Machine-learned estimates follow: all values approximate what the named method would give, and none is a calculation or measurement. Some random noise has been added.

Estimated binding energy of the complex (neutral pair from neutral constituents, energy cost of separating the pair) for the N_Ge–F_Ge complex in germanium (Ge) (ML-predicted DFT-HSE06): 2.0 eV.
This section concerns Mg on Si's site next to interstitial Cu in diamond cubic Si (Fd-3m), whose association energy (isolated defects minus complex) for neutral defects in ML-predicted DFT-HSE06 is 1.4 eV.
Based on ML-predicted DFT-HSE06, the E_bind for neutral defects (positive if bound) for a vacancy on the cadmium sublattice adjacent to an iron-for-cadmium substitution in cubic CdTe is estimated at about 1.3 eV.
We report the ML-predicted DFT-HSE06 binding energy of the complex (positive if bound) for neutral pair from neutral constituents for C on Si's site next to Mg on Ge's site in zinc-blende SiGe (F-43m, an ordered alloy) as 1.2 eV.
The separation energy per unit area (after relaxation, impurity kept on the side that minimizes the energy) obtained with ML-predicted r²SCAN+rVV10 for CuPd(110)/WO3(010) with Al at a dose of 1.3e15 cm^-2 between film and substrate (remark: this method failed a lab check: a work of adhesion's change between two substrates) is 1.91 J m⁻².
Result for interstitial B next to interstitial Nb in InGaZnO4 (P2/m, an ordered alloy), ML-predicted DFT-HSE06 level, pair binding energy (positive = bound) for neutral defects: 0.3 eV.
Next is a defect pair of a substitutional Cu impurity at the Si site and a substitutional Pd impurity at the Si site in zinc-blende SiGe (an ordered alloy), where ML-predicted DFT-HSE06 puts the pair binding energy (neutral pair from neutral constituents, energy cost of separating the pair) at about 0.58 eV.
At the ML-predicted DFT-r2SCAN level, the segregation energy per dopant atom for N on a host lattice site at the boundary between Si(001) and a film of NbGe2 (remark: an idealized interface) is -2.7 eV.
Within the ML-predicted DFT-r2SCAN approximation, the segregation energy (final minus initial energy as the dopant leaves the semiconductor interior for the best interface site) for substitutional Te on the Si site in the interfacial region of RhGa/Si(111) (remark: an idealized interface) takes the value -2.03 eV.
Estimated relaxed adhesion energy (work per area to split the interface, minimized over which surface keeps the impurity) for an overlayer of Nb(110) on Ta2C(01-11) with 1.1e15 atoms/cm² of O at the buried interface (remark: this method has passed no lab check, and failed one on pairs that react) (ML-predicted r²SCAN+rVV10): about 2.5 J m⁻².
The ML-predicted DFT-r2SCAN result for the bulk-to-interface transfer energy (dopant energy at the best interface site minus that in the semiconductor) of a single W interstitial placed at the Y3Si5-on-Ge(111) interface (remark: an idealized interface) is -1.92 eV.
The value we adopt for the ML-predicted r²SCAN+rVV10 work of separation after relaxation of a layer of Mg(0001) on a substrate of V-terminated V3Si(001) with S at 3.7 atoms per nm² sandwiched between them (remark: this method has passed no lab check, and failed one on pairs that react) is 1.35 J m⁻².
For the S_Ge substitutional defect at the Ge(110) face beneath a layer of ErAs (rock salt) (remark: an idealized interface), the ML-predicted DFT-r2SCAN segregation energy (best interface site versus semiconductor bulk, negative values favour pile-up) is -4.13 eV.
For the (N_Si + C_i) complex in Si, ML-predicted DFT-HSE06 gives the E_b for neutral defects (positive if bound) as 2.9 eV.
